# Learned estimates of DFT results for real and hypothetical materials (not first-principles results)

formula; space group; functional; electronic contribution to the dielectric constant
Ge2IrO6; Pbcn; ML-r2SCAN and r2SCAN+rVV10; 6.78
CdCON2H4Cl2; P-1; ML-r2SCAN and r2SCAN+rVV10; 2.82